Estimated by a model fitted to DFT

diamond-cubic germanium, sodium at an interstitial site neighboring the vacancy / ML-estimated hybrid DFT (HSE06) (remark: shallow levels aren't counted) / charge-state transition level (−1/−2) referenced to the VBM: 0.3 eV
hafnium zirconate (HfZrO4) (Pc), hafnium monovacancy neighboring a lanthanum dopant on a zirconium site, atomically ordered alloy / ML-hybrid DFT (HSE06) (remark: shallow levels aren't counted) / charge-state transition level (0/−1) under the CBM: 4.5 eV
gallium(III) antimonide-I, chromium at an interstitial site neighboring an aluminum dopant on a gallium site / ML-hybrid DFT (HSE06) / binding energy of the complex for Al(Ga) (q = 0) + Cr(i) (q = +1) ⇌ (Al(Ga)-Cr(i)) (q = +1) (> 0 is attractive): 0.12 eV
rutile germanium(IV) oxide, carbon interstitial migration, charge state +2 / ML-estimated hybrid DFT (HSE06) / migration barrier: 1.51 eV
h-boron nitride, fluorine dopant on a nitrogen site neighboring a fluorine dopant on a nitrogen site / ML-predicted hybrid DFT (HSE06) / binding energy of the complex for neutral pair from neutral constituents (> 0 is attractive): 1.54 eV
monoclinic zirconium(IV) oxide (P2_1/c), iron at an interstitial site neighboring a lanthanum dopant on a zirconium site / ML-hybrid DFT (HSE06) / binding energy of the complex for La(Zr) (q = -1) + Fe(i) (q = +3) ⇌ (La(Zr)-Fe(i)) (q = +2) (> 0 is attractive): 0.89 eV
4H-carborundum, sulfur dopant on a silicon site neighboring an arsenic dopant on a silicon site / surrogate hybrid DFT (HSE06) / binding energy of the complex for As(Si) (q = +1) + S(Si) (q = 0) + e⁻ ⇌ (As(Si)-S(Si)) (q = 0) (> 0 is attractive): 0.48 eV
2H-WSe2 (P63/mmc), Cd on W's site next to interstitial Na / estimated hybrid DFT (HSE06) (remark: shallow levels aren't counted) / charge-state transition level (0/−1) referenced to the VBM: 0.3 eV
B1 magnesium monoxide, cobalt at an interstitial site neighboring a tin dopant on a magnesium site / ML-hybrid DFT (HSE06) / binding energy of the complex for Sn(Mg) (q = 0) + Co(i) (q = -1) ⇌ (Sn(Mg)-Co(i)) (q = -1) (> 0 is attractive): 0.98 eV
zinc-blende SiGe, manganese at an interstitial site neighboring a phosphorus dopant on a germanium site, atomically ordered alloy / surrogate hybrid DFT (HSE06) / binding energy of the complex for P(Ge) (q = +1) + Mn(i) (q = 0) + e⁻ ⇌ (P(Ge)-Mn(i)) (q = 0) (> 0 is attractive): 0.42 eV
2H-aluminium nitride, carbon at an interstitial site neighboring a silicon dopant on an aluminum site / ML-hybrid DFT (HSE06) / binding energy of the complex for Si(Al) (q = +1) + C(i) (q = 0) ⇌ (Si(Al)-C(i)) (q = +1) (> 0 is attractive): 0.48 eV
α-quartz silicon(IV) oxide, phosphorus dopant on a silicon site neighboring a calcium dopant on a silicon site / surrogate hybrid DFT (HSE06) (remark: shallow levels aren't counted) / charge-state transition level (0/−1) referenced to the VBM: 2.32 eV